# Machine-learning estimates for real and hypothetical materials (not simulated directly)

Within ML-r²SCAN+rVV10, Rb<sub>2</sub>LiGaAs<sub>2</sub> (space group Ibam) is found to have an electron band mass of 0.4 m_0.
Within ML-DFT-HSE06, interstitial Ti (Ti<sub>i</sub>) in CaTiO<sub>3</sub> (space group R-3) (remark: further charges may be stable) is found to have a (0/+1) thermodynamic transition level above the valence band edge of 4.7 eV.
PbSnI6 (space group P-3m1) was studied in ML-r²SCAN+D4, where its bulk modulus B<sub>0</sub> equals 10 GPa.
Within ML-DFT-r2SCAN, Nb<sub>2</sub>RuSi<sub>6</sub> (space group C2) is found to have a shear modulus G of 141 GPa.
Within ML-DFT-r2SCAN, HfNbSiAsO<sub>8</sub> (space group Pna2<sub>1</sub>) (300 K) is found to have a lattice thermal conductivity κ<sub>l</sub> in the absence of isotopic disorder of 2.3 W/mK.
CaAu2In5 (space group Immm) was studied in ML-DFT-r2SCAN, where its free-carrier plasma frequency equals 5.1 eV.
melt-quenched amorphous HfSiAlO<sub>x</sub>N<sub>y</sub> (Hf:Si:Al = 56:27:17, O:N = 50:50) was studied in ML-r²SCAN with HSE06's shift (remark: a learned potential made the glass; this method failed a lab check), where its predicted Tauc optical gap equals 3.7 eV.
Within ML-r²SCAN+rVV10, AgAlTe<sub>2</sub>(101) deposited on CaO(100) (remark: this method failed a lab check) is found to have a W<sub>sep</sub> of 0.6 J/m2.